These calculated values have been blurred a little, so none is exact.

For an interstitial O atom at the Si0.5Ge0.5-on-Si(110) interface (1.19×10¹⁴ per cm²) (remark: the alloy is an ordered stand-in), the approximate HSE06 segregation energy relative to bulk silicon is -0.2 eV.
Within the approximate r2SCAN approximation, the segregation energy relative to bulk germanium for Cu in an interfacial interstitial site of the Ge-on-Si(111) heterostructure (1.95×10¹⁴ per cm²) (remark: another sort of site lies lower) takes the value about -0.6 eV.
When Be in place of Ge or Si at the interface of Si0.5Ge0.5 on Si(111) (1.95×10¹⁴ per cm²) (remark: the alloy is an ordered stand-in) is treated with approximate r2SCAN, the segregation energy relative to bulk silicon is -0.6 eV.
With the approximate r2SCAN functional, the bulk-to-interface segregation energy ΔE_seg (In0.5Al0.5As bulk reference) for Fe in place of Al or In at the interface of In0.5Al0.5As on InP(001) (1.43×10¹⁴ per cm²) works out to about -0.18 eV.
